Estimated by a model fitted to DFT

We ran estimated HSE06 on the 1NN complex of Mg occupying one Zr site with a single Zn atom replacing Zr in monoclinic ZrO2 (remark: shallow levels aren't counted) and found that its transition level above valence band (-1/-2) is 1.46 eV.